Surrogate-model predictions

| Crystal | Symmetry | Case | Functional | Result |
|---|---|---|---|---|
| Al2O3 (aluminum oxide) | R-3c | P diffusing interstitially, corundum, 3+ charge state | ML-hybrid DFT (HSE06) | migration barrier 2.78 eV |
| baddeleyite-type hafnia | - | Ta-on-Hf substitution complexed with a Be-on-Hf substitution | ML-estimated hybrid DFT (HSE06) | association energy for n-type limit, E_F = E_c (energy cost of separating the pair) -0.13 eV |